# Properties predicted by machine learning

K$_2$PdBr$_4$F$_2$ (C2/m) by ML-r2SCAN+rVV10 => volume per atom 24.7 Å^3/atom
TiPdLiCo (I-4m2) by ML-r2SCAN => volume-normalised absorption cross-section of a small spherical particle in water over 700–1350 nm 4.49 μm²/μm³